Q: What does ML-HSE06 with spin–orbit coupling give for the InAs$_{1-x}$Sb$_x$ (x = 0.875)–In$_x$Ga$_{1-x}$P (x = 0.875) heterointerface, strained to Al$_{0.375}$Ga$_{0.625}$As (001) (remark: this method failed a lab check)?
A: The valence band offset ΔE$_v$ (positive if lower in In$_{0.875}$Ga$_{0.125}$P) is 1.62 eV.